Calculated results with some random noise added

compound & space group & system & method & remark & result \\
\hline
monoclinic Ga2O3 & - & fluorine in place of one oxygen atom paired with hafnium on the gallium site & approximate HSE06 & - & binding energy (positive if they attract) (Fermi level at mid-gap) -0.64 eV \\
wurtzite AlN & - & Si on Al's site next to interstitial N & approximate HSE06 & - & fixed-charge binding energy for Si_Al(+1) + N_i(+1) → Si_Al–N_i(+2) -0.35 eV \\
polar orthorhombic HfO2 & - & La at a Hf site next to a Ta_Hf substitution & approximate HSE06 & - & binding energy (positive if they attract) (La_Hf(-1) + Ta_Hf(+1) → La_Hf–Ta_Hf(0)) 0.32 eV \\
4H-SiC & P63mc & complex of carbon replacing a silicon atom and a missing silicon atom & approximate HSE06 & C_Si–v_Si can rearrange into a lower defect; v_Si can rearrange into a lower defect & fixed-charge binding energy (q = 0) 0.43 eV \\
CuAu-I ordered InGaAs2 & - & Te_As-Zn_Ga pair, an ordered alloy & approximate HSE06 & - & neutral binding energy 0.94 eV \\
Hf0.5Zr0.5O2 in hafnia's polar orthorhombic form, with Hf and Zr in alternate (001) planes & - & C atom occupying an O site next to a vacant O site & approximate HSE06 & - & energy released by the reaction C_O(-2) + v_O(-2) → C_O–v_O(-4) -0.08 eV \\
α-quartz SiO2 & - & S on interstitial sites in the -2 charge state & approximate HSE06 & - & hopping barrier for long-range diffusion (along [0 0 1]) 0.79 eV \\
C & Fd-3m & mobile interstitial K in the +1 charge state, diamond-cubic & approximate HSE06 & - & energy barrier for diffusion (excluding formation) (in all three dimensions) 2.39 eV \\
bulk hexagonal BN & - & complex of Mg replacing a B atom and a vacancy on the B site & approximate HSE06 & Mg_B–v_B(0) can rearrange into a lower defect; Mg_B–v_B(0) has rearranged away from the named sites; Mg_B–v_B can rearrange into a lower defect; v_B can rearrange into a lower defect & reaction energy gain for Mg_B(0) + v_B(0) → Mg_B–v_B(0) 3.38 eV \\
monoclinic ZrO2 & P21/c & one Nb atom in place of a host Zr atom and Sc substituting for Zr on neighbouring sites & approximate HSE06 & - & charge transition level (0/-1) below the conduction band minimum 1.01 eV \\
diamond cubic Si & Fd-3m & one Pt atom in place of a host Si atom next to Bi occupying one Si site & approximate HSE06 & at or just beyond a band edge in HSE06 & (+2/+1) level measured from the valence band maximum -0.21 eV \\
BAs & - & Co in interstitial configuration carrying total charge +1, zinc-blende, unpaired electrons: 2 & approximate r2SCAN & - & hopping barrier for long-range diffusion (in all three dimensions) 1.69 eV \\
theta-Al2O3 & C2/m & F-on-O substitution immediately neighbouring substitutional N on the O site & approximate HSE06 & - & binding energy (positive if they attract) (F_O(+1) + N_O(+1) → F_O–N_O(+2)) -0.49 eV \\
crystalline InGaZnO4, with Ga and Zn ordered in rows & - & Li in interstitial configuration in the +1 charge state & approximate r2SCAN & - & rate-limiting migration barrier (along [0 1 0]) 0.51 eV \\
alpha-GaN & - & 1NN complex of one Li atom in place of a host Ga atom with Ge substituting for Ga & approximate HSE06 & - & energy lowering upon pairing, Ge_Ga(+1) + Li_Ga(0) → Ge_Ga–Li_Ga(+1) -0.23 eV \\
SiGe, ordered as zinc blende (the real alloy is random) & - & B at a site normally held by Si immediately neighbouring the V_Si defect & approximate HSE06 & B_Si–v_Si(-3) can rearrange into a lower defect; B_Si–v_Si can rearrange into a lower defect; B_Si(-1) can rearrange into a lower defect & Fermi-level-dependent binding energy at the conduction band's bottom -0.66 eV \\